Approximate values from a learned model for real and hypothetical materials (not calculations):

[an ML model of a dielectric-dependent hybrid + spin-orbit coupling] junction between SrHfO3 and SrTi0.5Hf0.5O3 on a (001) PbZr0.5Ti0.5O3 substrate (remark: this method failed a lab check): electron barrier from SrHfO3 into SrHf0.5Ti0.5O3 = -1.45 eV
[an ML model of a dielectric-dependent hybrid + spin-orbit coupling] β-Al0.75Ga1.25O3/β-AlGaO3 on β-Al1.5In0.5O3(010) (remark: this method failed a lab check): electron barrier from β-Al0.75Ga1.25O3 into β-AlGaO3 = 0.31 eV
[an ML model of a dielectric-dependent hybrid + spin-orbit coupling] junction between PbTi0.5Zr0.5O3 and PbTiO3 on a (001) LaScO3 substrate (remark: this method failed a lab check): electron barrier from PbZr0.5Ti0.5O3 into PbTiO3 = -0.65 eV
[an ML model of a dielectric-dependent hybrid + spin-orbit coupling] junction between LaSc0.25Al0.75O3 and Sr0.5Ba0.5TiO3 on a (001) BaTiO3 substrate (remark: this method failed a lab check): electron barrier from LaAl0.75Sc0.25O3 into Ba0.5Sr0.5TiO3 = -2.44 eV
[an ML model of a dielectric-dependent hybrid + spin-orbit coupling] Ba0.5Pb0.5TiO3/YScO3 on Sr0.5Pb0.5SnO3(001) (remark: this method failed a lab check): electron barrier from Ba0.5Pb0.5TiO3 into YScO3 = 3.13 eV
[an ML model of a dielectric-dependent hybrid + spin-orbit coupling] junction between PbTi0.5Hf0.5O3 and LaScO3 on a (001) La0.5Y0.5ScO3 substrate (remark: this method failed a lab check): electron barrier from PbHf0.5Ti0.5O3 into LaScO3 = 2.12 eV
[an ML model of a dielectric-dependent hybrid + spin-orbit coupling] junction between Pb0.5Ba0.5HfO3 and BiYO3 on a (001) KTaO3 substrate (remark: this method failed a lab check): electron barrier from Ba0.5Pb0.5HfO3 into BiYO3 = 0.41 eV
[an ML model of a dielectric-dependent hybrid + spin-orbit coupling] junction between KNbO3 and AgTaO3 on a (001) PrScO3 substrate (remark: this method failed a lab check): electron barrier from KNbO3 into AgTaO3 = 0.76 eV
[an ML model of a dielectric-dependent hybrid + spin-orbit coupling] junction between β-Al1.25In0.25Ga0.5O3 and β-Al0.5In0.25Ga1.25O3 on a (010) β-Ga2O3 substrate (remark: this method failed a lab check): electron barrier from β-Al1.25In0.25Ga0.5O3 into β-Al0.5In0.25Ga1.25O3 = -0.52 eV
[an ML model of a dielectric-dependent hybrid + spin-orbit coupling] junction between β-In0.5Al0.5GaO3 and β-Ga2O3 on a (−201) β-AlIn0.5Ga0.5O3 substrate (remark: this method failed a lab check): electron barrier from β-Al0.5In0.5GaO3 into β-Ga2O3 = -0.21 eV
[an ML model of a dielectric-dependent hybrid + spin-orbit coupling] K0.5Na0.5Ta0.5Nb0.5O3/NaSbO3 on AgSbO3(001) (remark: this method failed a lab check): electron barrier from K0.5Na0.5Ta0.5Nb0.5O3 into NaSbO3 = -0.78 eV
[an ML model of a dielectric-dependent hybrid + spin-orbit coupling] Ba0.5Sr0.5Hf0.25Ge0.75O3/LaSc0.75Y0.25O3 on LaInO3(001) (remark: this method failed a lab check): electron barrier from Ba0.5Sr0.5Hf0.25Ge0.75O3 into LaSc0.75Y0.25O3 = 2.83 eV
[an ML model of a dielectric-dependent hybrid + spin-orbit coupling] junction between β-Ga2O3 and β-Ga1.75Al0.25O3 on a (010) β-Al0.75In0.25GaO3 substrate (remark: this method failed a lab check): electron barrier from β-Ga2O3 into β-Al0.25Ga1.75O3 = 0.24 eV
[an ML model of a dielectric-dependent hybrid + spin-orbit coupling] junction between Pb0.5Ca0.5TiO3 and BaGe0.5Sn0.5O3 on a (001) SrZrO3 substrate (remark: this method failed a lab check): electron barrier from Ca0.5Pb0.5TiO3 into BaSn0.5Ge0.5O3 = -1.64 eV
[an ML model of a dielectric-dependent hybrid + spin-orbit coupling] junction between Ca0.5Pb0.5Zr0.75Hf0.25O3 and KTaO3 on a (001) LaAl0.25In0.75O3 substrate (remark: this method failed a lab check): electron barrier from Ca0.5Pb0.5Zr0.75Hf0.25O3 into KTaO3 = -1.72 eV
[an ML model of a dielectric-dependent hybrid + spin-orbit coupling] La0.5Bi0.5ScO3/BaTiO3 on La0.5Bi0.5ScO3(001) (remark: this method failed a lab check): electron barrier from La0.5Bi0.5ScO3 into BaTiO3 = -1.32 eV